Within ML-r2SCAN meta-GGA, amorphous La80Si20 oxide (remark: a learned potential made the glass) is found to have a formation energy of -3.47 eV atom⁻¹.

Within ML-r2SCAN meta-GGA, a-Si0.72Sc0.24Y0.04O0.949N0.607 (remark: a learned potential made the glass) is found to have a formation energy of -2.33 eV atom⁻¹.

a-Si0.69Sr0.31O1.25N0.293 was studied in ML-r2SCAN meta-GGA (remark: a learned potential made the glass), where its formation energy equals -2.67 eV atom⁻¹.

Within ML-r2SCAN meta-GGA, a-Al0.55Si0.45O1.32N0.27 (remark: a learned potential made the glass) is found to have a formation energy of -2.65 eV atom⁻¹.

Within ML-r²SCAN+D3, amorphous As26Ge74 (remark: a learned potential made the glass) is found to have a formation energy of -0.08 eV atom⁻¹.

Within ML-r2SCAN meta-GGA, a-Si0.5La0.5O1.339N0.274 (remark: a learned potential made the glass) is found to have a formation energy of -3.03 eV atom⁻¹.

Within ML-r2SCAN meta-GGA, amorphous As80Ti14Al6 oxynitride with 37% N (remark: a learned potential made the glass) is found to have a formation energy of -1.45 eV atom⁻¹.

Within ML-r²SCAN+D3, a-Si3Sb35Se57S5 (remark: a learned potential made the glass) is found to have a formation energy of -0.21 eV atom⁻¹.

Within ML-r2SCAN meta-GGA, amorphous 86.4SiO2·8Ta2O5·5.7La2O3 (remark: a learned potential made the glass) is found to have a formation energy of -3.00 eV atom⁻¹.

amorphous 77SiO2·16MgO·7TiO2 was studied in ML-r2SCAN meta-GGA (remark: a learned potential made the glass), where its formation energy equals -2.92 eV atom⁻¹.

Within ML-r2SCAN meta-GGA, a-Al0.56Ga0.29Ta0.15O1.326N0.216 (remark: a learned potential made the glass) is found to have a formation energy of -2.58 eV atom⁻¹.

Within ML-r2SCAN meta-GGA, amorphous 81.7SiO2·12.4La2O3·5.9Al2O3 (remark: a learned potential made the glass) is found to have a formation energy of -3.11 eV atom⁻¹.